Machine-learning estimates for known or invented materials (not simulated directly).

With ML-r²SCAN+rVV10, we obtain for BrClOS (Pnma) a bulk modulus of 10.7 GPa.
With ML-r²SCAN+rVV10, we obtain for B0.55Sc0.45Ox glass (remark: a learned potential made the glass) a density of 2.93 g/cm³.
Calculations on Zr0.88Fe0.07P0.05 glass with ML-DFT-r2SCAN (remark: a learned potential made the glass) yield a formation energy of -0.04 eV/atom.
Calculations on AgGe2S6Y (C2/c) with ML-DFT-r2SCAN (remark: without LO-TO splitting) yield a highest zone-center phonon frequency of 433 cm⁻¹.
Calculations on amorphous Hf75Si14Co11 oxide with ML-r²SCAN+rVV10 (remark: a learned potential made the glass) yield a Young's modulus of 131 GPa.
Calculations on a TaB(111)/CaCN2(01-12) stack with ML-r²SCAN+rVV10 with HSE06 band edges (remark: this method failed a lab check) yield an electron barrier of 2.17 eV.
Calculations on BeHgTe2 (Pmc21) with ML-r²SCAN and r²SCAN+rVV10 yield a static dielectric constant of 13.3.
Calculations on P42/ncm AuBr(001) on I-4 Cu2ZnSnS4(100), fit 2 with ML-r²SCAN+rVV10 with HSE06 band edges yield a valence offset (film less substrate) of 0.59 eV.
With ML-DFT-HSE06, we obtain for Al2SbAs (P-4m2) a predicted band gap of 1.27 eV.
With ML-r²SCANh, we obtain for NaS3Ta (Cmmm) a predicted band gap of 0.80 eV.
With ML-r²SCAN+rVV10, we obtain for a Mg3N(11-20) slab (P63/mcm) a work function of 3.42 eV.
With ML-r²SCAN with HSE06 band edges, we obtain for a Ni-on-Fe antisite in Fe2Ni3O6 (I4/mmm) (Δμ at the growth limit of lowest defect ΔHf) (remark: further charges may be stable) a formation energy with Fermi level in mid gap of 0.41 eV.
Calculations on a neutral vacancy on the N sublattice in N8Nb3Zr (I41/amd) (N-rich) with ML-DFT-r2SCAN yield a formation energy of -0.78 eV.
With ML-DFT-r2SCAN, we obtain for Bi2SeTi8 (C2/m) a plasma frequency of 1.26 eV.
Calculations on Mn4Rh3Sn (R-3m) with ML-DFT-r2SCAN yield a shear modulus of 66 GPa.
Calculations on Sr0.43Bi0.4Nb0.09Si0.08O1.42 glass with ML-DFT-r2SCAN (remark: a learned potential made the glass) yield a static dielectric constant of 16.2.